These calculated values have been blurred a little, so none is exact.

Q: What is the approximate HSE binding energy of the complex (energy released on pairing) for neutral pair from neutral constituents for the (Ge_In + H_i) complex in bixbyite diindium trioxide (Ia-3, no. 206)? A: -0.1 eV.
As for the (O_i + O_i) complex in alpha-germanium, the binding energy of the complex (energy released on pairing) for neutral pair from neutral constituents with approximate HSE comes out at 0.60 eV.
Going by approximate HSE, the binding energy of the complex (energy released on pairing) for neutral pair from neutral constituents for the (N_C + Si_C) complex in cubic diamond (carbon) should be about 1.24 eV.
Approximate HSE | Li on Zn's site next to N on O's site in wurtzite ZnO (P63mc) (remark: a level of Li_Zn(0) may be missing; Li_Zn probably holds its hole too weakly here) | binding energy of the complex (energy released on pairing) for neutral pair from neutral constituents | 1.22 eV
The binding energy of the complex (energy released on pairing) for neutral pair from neutral constituents for N on O's site next to a vacancy of O in α-Al2O3 (R-3c), according to approximate HSE, is 2.42 eV.
Estimated binding energy of the complex (energy released on pairing) for neutral pair from neutral constituents for interstitial H next to interstitial N in diamond cubic Si (Fd-3m) (approximate HSE): 2.84 eV.
[approximate HSE] The binding energy of the complex (energy released on pairing) for neutral pair from neutral constituents for the (Ga_Si + Sb_Si) complex in c-elemental silicon is 1.74 eV.
Turning to the (V_C + V_Si) complex in 4H-carborundum (P6_3mc, no. 186) (remark: v_Si can rearrange into a lower defect), the approximate HSE binding energy of the complex (energy released on pairing) for neutral pair from neutral constituents amounts to about 4.30 eV.
System: Al on Si's site next to Ge on Si's site in 4H-SiC (P63mc); functional: approximate HSE; binding energy of the complex (energy released on pairing) for neutral pair from neutral constituents: about -0.11 eV.
